Calculated results with some random noise added

At the approximate HSE06 level, Ga in place of one In atom in cubic In2O3 shows a location of ε(+1/0) above the valence band edge of 0.82 eV.

According to approximate HSE06, an interstitial H atom as a nearest neighbour of C on the O sublattice in monoclinic HfO2 (remark: C_O–H_i(+5) may not be converged) has a ε(+5/+3) referenced to the valence band edge of 1.65 eV.

According to approximate HSE06, one Sr atom in place of a host Hf atom and C substituting for O side by side in Hf0.5Zr0.5O2 in hafnia's polar orthorhombic form, with Hf and Zr in alternate (001) planes (remark: C_O–Sr_Hf(+4) may not be converged; the host may rearrange around C_O–Sr_Hf(+2)) has a +4/+2 level below the conduction band minimum of 2.61 eV.

At the approximate HSE06 level, Ga in place of one Al atom next to the Al vacancy in α-Al2O3 (remark: Ga_Al–v_Al can rearrange into a lower defect) shows a transition level for -1/-2 relative to the VBM of 1.57 eV.

At the approximate HSE06 level, a complex of Ta at a site normally held by Zr and substitutional Y on the Zr site at nearest-neighbour separation in baddeleyite (ZrO2) shows a location of ε(+1/0) above the valence band edge of 0.29 eV.

At the approximate HSE06 level, the 1NN complex of Cd at a site normally held by Ga with one Fe atom in place of a host Ga atom in wurtzite GaN shows a binding energy (positive if they attract) (Fermi level at mid-gap) of -0.09 eV.

According to approximate HSE06, vacancy-mediated copper diffusion in ZnTe [F-43m] (zinc-blende, on Zn's site, paired with a vacancy of Zn, charge -3) (remark: The guest and the vacancy have formal charges of one sign, so they may repel, and be kept together only by the definition) has a long-range migration barrier (in all three dimensions) of 1.13 eV.

At the approximate r2SCAN level, vanadium interstitial migration in disilicon dinitride oxide (Si2N2O) [Cmc21] (orthorhombic, q = +2, unpaired electrons: 3) shows a migration energy barrier along the [0 0 1] direction of 1.59 eV.